Formula; Space group; Case; Method; Result
MnGe2Al4; Cmcm, No. 63; -; ML-DFT-r2SCAN; bulk modulus B 83 GPa
CaAg2NiF6; P21/c, No. 14; (10-1) face, from the bulk band edges; ML-r2SCAN+U; ionization potential 6.4 eV